Q: What does ML-HSE06 with spin-orbit coupling where it matters, over all directions give for Bi4Te5Se [P2/m] (carriers: electrons)?
A: The m_e* is 0.167 m_e.

Task: estimate the ML-DFT (r2SCAN) result for MnTi2O6 [Pnnm] (at 300 K).
Answer: isotopically pure lattice thermal conductivity 9.4 W/(m·K)